Machine-learning estimates, not calculations

We ran surrogate HSE06 on the v_Al-W_Al associate in wurtzite AlN (remark: shallow levels aren't counted) and found that its E(0/−1) - E_VBM is 2.97 eV.
When the Cr_i-Sb_Al associate in sapphire (Al2O3) is calculated with surrogate HSE06, the association energy (positive = bound) for (Sb_Al–Cr_i)^{+1} formed from Sb_Al^{0} + Cr_i^{+1} is 0.82 eV.
We ran surrogate HSE06 on the Na_In-Mn_In associate in bixbyite In2O3 (space group Ia-3) (remark: shallow levels aren't counted) and found that its E(0/−1) - E_VBM is 1.3 eV.
When the Se_Si-Pd_Si associate in diamond cubic Si is calculated with ML-predicted HSE06, the association energy (positive = bound) for (Pd_Si–Se_Si)^{0} formed from Pd_Si^{-1} + Se_Si^{+1} is 1.48 eV.
We ran ML-estimated r2SCAN on Fe migration by the vacancy mechanism in SiC (space group P63mc) (4H, on Si's site, paired with a vacancy of Si, charge -1) and found that its migration barrier is 3.65 eV.
We ran surrogate HSE06 on the v_Si-Ca_Si associate in alpha-quartz SiO2 and found that its association energy (positive = bound) for p-type limit, EF = Ev is 4.36 eV.
We ran ML-HSE06 on the N_O-As_O associate in baddeleyite-type HfO2 and found that its association energy (positive = bound) for (As_O–N_O)^{+6} formed from As_O^{+5} + N_O^{+1} is 2.3 eV.
When Ru hopping between interstitial positions in zinc-blende ZnSe (space group F-43m) (q=+2) is calculated with ML-estimated r2SCAN, the migration barrier is 1.1 eV.
We ran ML-estimated HSE06 on the P_Si-B_Si associate in zircon (ZrSiO4) (remark: shallow levels aren't counted) and found that its E(+1/0) - E_VBM is 0.86 eV.
We ran ML-predicted HSE06 on the F_i-Re_Mo associate in 2H-MoS2 and found that its association energy (positive = bound) for EF = Ev + Eg/2 is 0.35 eV.
When the Nb_Zn-Ca_Zn associate in wurtzite ZnO (space group P63mc) is calculated with ML-estimated HSE06, the association energy (positive = bound) for (Ca_Zn–Nb_Zn)^{+1} formed from Ca_Zn^{0} + Nb_Zn^{+1} is 0.09 eV.
When the Cl_i-C_O associate in A-type La2O3 is calculated with ML-estimated HSE06, the association energy (positive = bound) for (C_O–Cl_i)^{+7} formed from C_O^{+6} + Cl_i^{+1} is -0.24 eV.
We ran ML-HSE06 on the Ga_Zr-C_Zr associate in monoclinic ZrO2 (remark: shallow levels aren't counted) and found that its E(+3/+2) - E_VBM is 0.45 eV.
We ran ML-estimated r2SCAN on v_O-mediated Cl_O diffusion in bixbyite Sc2O3 (space group Ia-3) (q=+3) and found that its migration barrier is 1.64 eV.
When Nb hopping between interstitial positions in rutile GeO2 (space group P42/mnm) (q=+1) is calculated with ML-estimated r2SCAN, the migration barrier is 1.48 eV.
We ran estimated HSE06 on the Na_i-N_i associate in zinc-blende SiGe (space group F-43m) (ordered alloy) and found that its association energy (positive = bound) for EF = Ev + Eg/2 is 0.88 eV.